Neural-network predictions (not calculations).

| Compound | Symmetry | Theory | Reflectance (λ = 650 nm) [%] |
|---|---|---|---|
| NRh<sub>2</sub>Sc | I4/mmm | ML-r²SCAN | 53.9 |
| Al<sub>2</sub>Co<sub>2</sub>Zr<sub>5</sub> | Pc | ML-r²SCAN | 55.4 |
| LaRuZr<sub>2</sub> | Immm | ML-r²SCAN | 58.1 |
| CaSn2Al20 | Fd-3m | ML-r²SCAN | 84.7 |
| Ca<sub>2</sub>Pt<sub>2</sub>Zr<sub>3</sub> | C2/m | ML-r²SCAN | 53.8 |
| Au<sub>4</sub>CaGa<sub>2</sub>Y<sub>7</sub>Zn<sub>8</sub> | P-4m2 | ML-r²SCAN | 57.8 |
| GaMn<sub>5</sub>Zr<sub>4</sub> | Pmmm | ML-r²SCAN | 56.2 |
| MoCo6Pd | P4/mmm | ML-r²SCAN | 67.4 |
| Ni<sub>5</sub>TaZn<sub>2</sub> | I4/mmm | ML-r²SCAN | 62.3 |
| Cu<sub>3</sub>Mg | C2/c | ML-r²SCAN | 90.6 |
| Lu<sub>6</sub>Mn<sub>23</sub> | Fm-3m | ML-r²SCAN | 52.3 |
| Mo<sub>5</sub>N<sub>15</sub>Tb<sub>12</sub> | P-62m | ML-r²SCAN | 38.7 |
| Co3Zn4 | I4/mmm | ML-r²SCAN | 59.9 |
| FePtZn<sub>3</sub> | Pm-3m | ML-r²SCAN | 62.1 |
| Al<sub>2</sub>Au<sub>4</sub>LaPt | R-3m | ML-r²SCAN | 64.7 |
| IrRh<sub>2</sub>SiZr | P4/mmm | ML-r²SCAN | 48.4 |
| Y2Ag4GaSn3 | P-4m2 | ML-r²SCAN | 55.5 |
| BaCoFeSi | Pmmn | ML-r²SCAN | 48.5 |
| Mn6Cu5Y | Immm | ML-r²SCAN | 55.3 |
| Ag2ZrF7 | P21/c | ML-r²SCAN+rVV10 | 6.5 |
| IrMoNbNi | Pmmm | ML-r²SCAN | 63.6 |
| AlPdRhSc | F-43m | ML-r²SCAN | 49.2 |
| BaSc<sub>6</sub>Te<sub>8</sub> | P2/m | ML-r²SCAN | 23.2 |
| Y2Rh2Cu3 | Immm | ML-r²SCAN | 58.2 |